Values estimated by a neural network for real and hypothetical materials (not first-principles results)

Sr4AsTe2Cl (I4/mmm, #139)
functional: ML-r2SCAN+rVV10 shifted to the HSE06 gap
direct-transition absorption onset at α = 10 × 10⁴ cm⁻¹: 2.8 eV

Rb(SrF4)2 (Aem2, #39)
functional: ML-r2SCAN shifted to the HSE06 gap
direct-transition absorption onset at α = 10 × 10⁴ cm⁻¹: 3.3 eV

TbInTeO6 (C2/c, #15)
functional: ML-r2SCAN shifted to the HSE06 gap
direct-transition absorption onset at α = 10 × 10⁴ cm⁻¹: 5.5 eV

Na2YB4N4H20 (I41/a)
functional: ML-r2SCAN shifted to the HSE06 gap
direct-transition absorption onset at α = 10 × 10⁴ cm⁻¹: 5.5 eV

K6TlCd2F11 (R-3m, #166)
functional: ML-r2SCAN shifted to the HSE06 gap
direct-transition absorption onset at α = 10 × 10⁴ cm⁻¹: 6.0 eV

Ca3CuScF6 (P-1, #2)
functional: ML-r2SCAN shifted to the HSE06 gap
direct-transition absorption onset at α = 10 × 10⁴ cm⁻¹: 2.8 eV

FrNaPbO3 (P21/m)
functional: ML-r2SCAN shifted to the HSE06 gap
direct-transition absorption onset at α = 10 × 10⁴ cm⁻¹: 3.3 eV

LiZnMoF6 (P-31c, #163)
functional: ML-r2SCAN+U shifted to the HSE06 gap
direct-transition absorption onset at α = 10 × 10⁴ cm⁻¹: 7.2 eV

C7H6CuIB4 (C2)
functional: ML-r2SCAN+rVV10 shifted to the HSE06 gap
direct-transition absorption onset at α = 10 × 10⁴ cm⁻¹: 3.1 eV

RbAg3Ca4Br12 (Im-3, #204)
functional: ML-r2SCAN+rVV10 shifted to the HSE06 gap
direct-transition absorption onset at α = 10 × 10⁴ cm⁻¹: 5.4 eV

KAcS2 (I41/amd, #141)
functional: ML-r2SCAN+rVV10 shifted to the HSE06 gap
direct-transition absorption onset at α = 10 × 10⁴ cm⁻¹: 4.2 eV

Sr3Rh(CN)3 (P63/m, #176)
functional: ML-r2SCAN shifted to the HSE06 gap
direct-transition absorption onset at α = 10 × 10⁴ cm⁻¹: 2.2 eV

K2HgBr4 (C2/m)
functional: ML-r2SCAN+rVV10 shifted to the HSE06 gap
direct-transition absorption onset at α = 10 × 10⁴ cm⁻¹: 4.1 eV

Ge8H20N6O4S2 (P-1)
functional: ML-r2SCAN+rVV10 shifted to the HSE06 gap
direct-transition absorption onset at α = 10 × 10⁴ cm⁻¹: 4.3 eV

Hf3MoN6 (Ia-3, #206)
functional: ML-r2SCAN shifted to the HSE06 gap
direct-transition absorption onset at α = 10 × 10⁴ cm⁻¹: 2.1 eV

K5Y3F14 (P4/mnc, #128)
functional: ML-r2SCAN shifted to the HSE06 gap
direct-transition absorption onset at α = 10 × 10⁴ cm⁻¹: 9.8 eV

CsNa4Cl5 (I4mm)
functional: ML-r2SCAN+rVV10 shifted to the HSE06 gap
direct-transition absorption onset at α = 10 × 10⁴ cm⁻¹: 7.2 eV

Ba6AsP2Cl3 (C2/m, #12)
functional: ML-r2SCAN+rVV10 shifted to the HSE06 gap
direct-transition absorption onset at α = 10 × 10⁴ cm⁻¹: 2.3 eV

RbPm4P3O14 (Pmma, #51)
functional: ML-r2SCAN shifted to the HSE06 gap
direct-transition absorption onset at α = 10 × 10⁴ cm⁻¹: 7.4 eV

K2Pt(OH)6 (P-3, #147)
functional: ML-r2SCAN+rVV10 shifted to the HSE06 gap
direct-transition absorption onset at α = 10 × 10⁴ cm⁻¹: 5.3 eV

Sr3CaRhO6 (R-3c)
functional: ML-r2SCAN shifted to the HSE06 gap
direct-transition absorption onset at α = 10 × 10⁴ cm⁻¹: 1.5 eV

C16H20IO (P21, #4)
functional: ML-r2SCAN+rVV10 shifted to the HSE06 gap
direct-transition absorption onset at α = 10 × 10⁴ cm⁻¹: 4.2 eV

CaCrP2O7 (P-421m, #113)
functional: ML-r2SCAN shifted to the HSE06 gap
direct-transition absorption onset at α = 10 × 10⁴ cm⁻¹: 7.3 eV

C16H16Ir2O4Zn (P2/c)
functional: ML-r2SCAN+rVV10 shifted to the HSE06 gap
direct-transition absorption onset at α = 10 × 10⁴ cm⁻¹: 3.4 eV

Ge8H9ClN4O (P-1, #2)
functional: ML-r2SCAN+rVV10 shifted to the HSE06 gap
direct-transition absorption onset at α = 10 × 10⁴ cm⁻¹: 3.7 eV

ZrFe2Ni3O8 (P21/c)
functional: ML-r2SCAN+U shifted to the HSE06 gap
direct-transition absorption onset at α = 10 × 10⁴ cm⁻¹: 3.7 eV

Li9HfCrCl14 (P21/c, #14)
functional: ML-r2SCAN+U+rVV10 shifted to the HSE06 gap
direct-transition absorption onset at α = 10 × 10⁴ cm⁻¹: 4.9 eV

Ca2AgTbSe4 (P2/m, #10)
functional: ML-r2SCAN shifted to the HSE06 gap
direct-transition absorption onset at α = 10 × 10⁴ cm⁻¹: 3.6 eV

ZnGa2P2Al2 (C2, #5)
functional: ML-r2SCAN shifted to the HSE06 gap
direct-transition absorption onset at α = 10 × 10⁴ cm⁻¹: 2.8 eV

Na5CuHgMoF12 (P-1)
functional: ML-r2SCAN shifted to the HSE06 gap
direct-transition absorption onset at α = 10 × 10⁴ cm⁻¹: 4.4 eV

Li5BiSe4 (Immm, #71)
functional: ML-r2SCAN shifted to the HSE06 gap with spin–orbit coupling
direct-transition absorption onset at α = 10 × 10⁴ cm⁻¹: 2.1 eV

Pb(SO3)2 (P21/c, #14)
functional: ML-r2SCAN shifted to the HSE06 gap
direct-transition absorption onset at α = 10 × 10⁴ cm⁻¹: 5.3 eV